Estimated by a model fitted to DFT

{"compound": "Nb₂O₅(100) (B-type pentoxide structure)–Y(0001) interface", "method": "estimated r2SCAN+rVV10", "remark": "this method failed a lab check: a work of adhesion's change between two substrates", "work of separation [J/m²]": 3.79}
{"compound": "TiSi₂(010) [Fddd]/PbS(111) junction", "method": "estimated r2SCAN+rVV10", "remark": "this method failed a lab check: work of separation", "work of separation [J/m²]": 1.05}
{"compound": "Cu₃TaS₄(110)/Li₂S(110) junction", "method": "estimated r2SCAN+rVV10", "work of separation [J/m²]": 0.78}
{"compound": "Zr₅Te₄(100)/HfTe₂(0001) junction", "method": "estimated r2SCAN+rVV10", "work of separation [J/m²]": 0.3}
{"compound": "Cr₃C(010)/Mo(110) junction", "method": "estimated r2SCAN+rVV10", "work of separation [J/m²]": 5.91}
{"compound": "Nb(110)/Pd₄Se(100) junction", "method": "estimated r2SCAN+rVV10", "work of separation [J/m²]": 4.71}
{"compound": "Mo₃B₂(201)/LaLuO₃(001) junction", "method": "estimated r2SCAN+rVV10", "remark": "this method failed a lab check: work of separation", "work of separation [J/m²]": 2.19}
{"compound": "V(110)/La₂Hf₂O₇(110) junction", "method": "estimated r2SCAN+rVV10", "remark": "this method failed a lab check: work of separation", "work of separation [J/m²]": 1.46}
{"compound": "HgIn(101̄4)/Cu₂CdSiS₄(010) junction", "method": "estimated r2SCAN+rVV10", "remark": "this method failed a lab check: work of separation", "work of separation [J/m²]": 0.58}
{"compound": "TiGa₃(001)/InGaSb₂(100) [zincblende (110)] junction", "method": "estimated r2SCAN+rVV10", "remark": "this method failed a lab check: work of separation", "work of separation [J/m²]": 1.47}
{"compound": "ScSi(111)/TiC(100) junction", "method": "estimated r2SCAN+rVV10", "work of separation [J/m²]": 2}
{"compound": "Ca₃PN(110)/SrHfO₃(001) junction", "method": "estimated r2SCAN+rVV10", "work of separation [J/m²]": 0.83}
{"compound": "P6/mmm LaZn5(0001) on C2/m In2Si2O7(110)", "method": "estimated r2SCAN+rVV10", "remark": "this method failed a lab check: work of separation", "work of separation [J/m²]": 1.76}
{"compound": "BaSe(100)/Mg₂NF(001) junction", "method": "estimated r2SCAN+rVV10", "work of separation [J/m²]": 0.56}
{"compound": "Ag₂F(101̄0)/Sc₃InN(110) junction", "method": "estimated r2SCAN+rVV10", "work of separation [J/m²]": 3.49}
{"compound": "Ti₃AlC₂(0001)/Ta(111) junction", "method": "estimated r2SCAN+rVV10", "work of separation [J/m²]": 3.93}
{"compound": "Cr₂AlC(0001)/Ba₅Nb₄O₁₅(0001) junction", "method": "estimated r2SCAN+rVV10", "remark": "this method failed a lab check: work of separation", "work of separation [J/m²]": 0.61}
{"compound": "Ca₄As₂O(001)/ZnAl₂S₄(100) junction", "method": "estimated r2SCAN+rVV10", "work of separation [J/m²]": 0.61}
{"compound": "SrPd₅(0001)/Li₃Sb(111) junction", "method": "estimated r2SCAN+rVV10", "remark": "this method failed a lab check: work of separation", "work of separation [J/m²]": 2.1}
{"compound": "SnO₂(100)/Sr₂ZnN₂(001) junction", "method": "estimated r2SCAN+rVV10", "work of separation [J/m²]": 1}
{"compound": "WTe₂(001)/CaGa₂As₂(101̄4) junction", "method": "estimated r2SCAN+rVV10", "remark": "this method failed a lab check: work of separation", "work of separation [J/m²]": 0.41}
{"compound": "AuZn(110)/GdVO₄(100) junction", "method": "estimated r2SCAN+rVV10", "remark": "this method failed a lab check: work of separation", "work of separation [J/m²]": 0.67}
{"compound": "P213 PtAl(111) on Fm-3m Li2S(111)", "method": "estimated r2SCAN+rVV10", "remark": "this method failed a lab check: work of separation", "work of separation [J/m²]": 1.31}
{"compound": "Cu₃TaTe₄(100)/AlSb(100) junction", "method": "estimated r2SCAN+rVV10", "work of separation [J/m²]": 0.9}
{"compound": "TiSi₂(010) [Fddd]/LiI(111) junction", "method": "estimated r2SCAN+rVV10", "remark": "this method failed a lab check: work of separation", "work of separation [J/m²]": 0.46}
{"compound": "TaN(101̄0) [P6̄2m]/ScB₁₂(111) junction", "method": "estimated r2SCAN+rVV10", "work of separation [J/m²]": 5.36}
{"compound": "Cu(110)/ZrCoBi(110) junction", "method": "estimated r2SCAN+rVV10", "remark": "this method failed a lab check: work of separation", "work of separation [J/m²]": 2.71}
{"compound": "Ni₃Si(110)/TaS₃(101̄) junction", "method": "estimated r2SCAN+rVV10", "work of separation [J/m²]": 2.09}
{"compound": "R-3c Zr3O(0001) on Fm-3m RbBr(110)", "method": "estimated r2SCAN+rVV10", "remark": "this method failed a lab check: work of separation", "work of separation [J/m²]": 0.6}
{"compound": "SrSi₆N₈(010)/cubic C(100) junction", "method": "estimated r2SCAN+rVV10", "work of separation [J/m²]": 3.52}
{"compound": "CoPt(001)/LaSeF(101̄0) junction", "method": "estimated r2SCAN+rVV10", "remark": "this method failed a lab check: work of separation", "work of separation [J/m²]": 0.57}
{"compound": "Ti(0001)/BaSnF₆(011̄2) junction", "method": "estimated r2SCAN+rVV10", "remark": "this method failed a lab check: work of separation", "work of separation [J/m²]": 3.41}